Machine-learning estimates, not calculations

| compound | space group | system | functional | remark | result |
|---|---|---|---|---|---|
| MgO | Fm-3m | nearest-neighbor pair of interstitial Be and Li replacing a Mg atom | ML-estimated HSE06 | - | binding energy associated with Li_Mg(-1) + Be_i(+2) → Li_Mg–Be_i(+1) 1.67 eV |
| monoclinic HfO2 | P21/c | As on O's site next to interstitial N | ML-HSE06 | - | pair binding energy (As_O(-1) + N_i(-3) → As_O–N_i(-4)) -0.36 eV |
| wurtzite GaN | - | As_N-Lu_Ga pair | ML-estimated HSE06 | shallow levels aren't counted | transition level above valence band (+1/0) 0.61 eV |
| 3C-SiC | - | 1NN complex of P at a site normally held by Si with I substituting for C | estimated HSE06 | shallow levels aren't counted | position of the +4/+3 level above the VBM 0.54 eV |
| litharge-type SnO | - | B on Sn's site next to Ga on Sn's site | ML-predicted HSE06 | shallow levels aren't counted | transition level above valence band (+1/0) 0.07 eV |
| beta-Ga2O3 | - | Cr_i-Cu_i complex | surrogate HSE06 | - | binding energy (positive if they attract) (Cr_i(+3) + Cu_i(+2) → Cr_i–Cu_i(+5)) -1.34 eV |
| alpha-quartz SiO2 | P3221 | Te_O substitutional defect adjacent to S on the O sublattice | ML-estimated HSE06 | - | binding energy associated with S_O(0) + Te_O(+1) → S_O–Te_O(+1) 0.94 eV |
| zinc-blende InP | - | Hf on the In sublattice next to a vacancy on the In sublattice | estimated HSE06 | - | energy lowering upon pairing, Hf_In(+1) + v_In(-1) → Hf_In–v_In(0) 0.51 eV |
| In2O3 | - | Mn_In + V_In complex in charge state -3, bixbyite | ML-estimated r2SCAN | - | migration energy 2.06 eV |
| zinc-blende CdTe | - | one Cl atom in place of a host Te atom immediately neighbouring Se on the Te sublattice | ML-estimated HSE06 | - | defect-pair binding energy for Cl_Te(+1) + Se_Te(0) → Cl_Te–Se_Te(+1) 0.07 eV |
| InGaZnO4 | P2/m | complex of K on the Zn site and Zn in place of one Ga atom, an ordered alloy | ML-estimated HSE06 | - | binding energy (positive if they attract) (K_Zn(0) + Zn_Ga(-1) → K_Zn–Zn_Ga(-1)) 0.21 eV |
| anatase TiO2 | - | N on O's site next to Sb on Ti's site | estimated HSE06 | shallow levels aren't counted | (+6/0) level measured from the valence band maximum 2.02 eV |
| tetragonal SrTiO3 | - | Hf on Sr's site next to interstitial H | ML-predicted HSE06 | - | fixed-charge binding energy for Hf_Sr(+2) + H_i(+1) → Hf_Sr–H_i(+3) 0.17 eV |
| fluorite ceria | - | pair made of nickel at an interstitial site and vanadium at an interstitial site | surrogate HSE | shallow levels aren't counted | transition level above valence band (+4/+3) 1.96 eV |
| bulk hexagonal BN | - | first-neighbour pair formed by the N_i defect and one Cl atom in place of a host N atom | ML-estimated HSE06 | - | complex binding energy, Cl_N(0) + N_i(-1) → Cl_N–N_i(-1) 4.34 eV |
| bixbyite Sc2O3 | - | complex of Ag occupying one Sc site and Ni on the Sc sublattice at nearest-neighbour separation | ML-HSE06 | shallow levels aren't counted | +2/+1 level relative to the VBM 0.25 eV |
| alpha-Ge | - | Sb-on-Ge substitution directly beside a single B atom replacing Ge | ML-HSE06 | - | binding energy when E_F lies at mid-gap 0.34 eV |
| diamond cubic Si | - | manganese at a silicon site beside substitutional silver on the silicon sublattice | surrogate HSE06 | shallow levels aren't counted | thermodynamic +1/0 level above the valence band 0.15 eV |
| HfZrO4 | Pc | complex of substitutional Cd on the Hf sublattice and a F interstitial, an ordered alloy | surrogate HSE06 | shallow levels aren't counted | -3/-5 ionization level above the VBM 5.53 eV |
| AlAs | - | interstitially diffusing Sb carrying total charge +3, zinc-blende | ML-r2SCAN | - | migration barrier 1.67 eV |
| La2O3 | P-3m1 | I migration by the vacancy mechanism, hexagonal, on O's site, paired with a vacancy of O, charge +3 | ML-r2SCAN | - | migration barrier 2.03 eV |
| bulk 2H-MoS2 | - | aluminum in place of one molybdenum atom paired with carbon at a sulfur site | ML-HSE06 | - | energy lowering upon pairing, Al_Mo(-2) + C_S(0) → Al_Mo–C_S(-2) 0.46 eV |
| alpha-Al2O3 | R-3c | tin on the aluminum site next to a Na_i interstitial | ML-HSE06 | - | binding energy (positive if they attract) (Sn_Al(-1) + Na_i(-1) → Sn_Al–Na_i(-2)) 1.19 eV |
| C | Fd-3m | extra, interstitial F atom beside a vacant C site | ML-HSE06 | - | binding energy when E_F lies at the conduction band's bottom 2.73 eV |
| zinc-blende ZnSe | - | substitutional C on the Se site adjacent to substitutional C on the Se site | surrogate HSE06 | - | complex binding energy, C_Se(0) + C_Se(+2) → C_Se–C_Se(+2) 2.05 eV |